compound; space group; theory; remark; result
hexagonal Hf(0001) on a monoclinic Y2Si2O7(110) substrate; -; ML-r²SCAN+rVV10 with HSE06 band edges; this method failed a lab check; electron Schottky barrier 1.35 eV
MoF4; P1; ML-r²SCAN+U+rVV10; -; electron effective mass 12.5 m_0
Rb2HfF6; P-62m; ML-HSE; -; electronic part of the relative permittivity (εel) 2.17
a-SiO2/a-HfO2 (oxide layer: 75% Sc + 25% Ge); -; ML-r²SCAN; "a learned potential made the glass; this method failed a lab check; the HfO2 is largely crystalline"; change in threshold voltage -0.119 V
SrCoSn(PO4)3; R-3; ML-r²SCAN+U and HSE06; -; static dielectric constant 10.4
amorphous SiO2/HfO2 with an oxide layer of 50% B and 50% Ra; -; ML-r²SCAN; "a learned potential made the glass; this method failed a lab check; the HfO2 is largely crystalline"; change in threshold voltage -0.931 V
inverse perovskite Ti3AlN(100)/hexagonal AuSn(0001); -; ML-r²SCAN+rVV10; this method failed a lab check; work of separation (WoS) 2.65 J m-2
Ni2PdSn4; R-3m; ML-r²SCAN; -; unscreened plasma frequency 6.05 eV
1L WSe2–a-Sr0.8In0.2O1.1 interface; -; ML-r²SCAN with hybrid band edges; "a learned potential made the glass; this method failed a lab check"; conduction band offset (CBO, barrier for electrons) 2.00 eV
Sm6RuO12; R-3; ML-HSE; -; electronic part of the relative permittivity (εel) 5.16
LiFeSeS(100); I2_12_12_1; ML-r²SCAN; -; valence band maximum below the vacuum level 5.82 eV
Cu8Ru; I4/mmm; ML-r²SCAN; -; estimated Eg 0.00 eV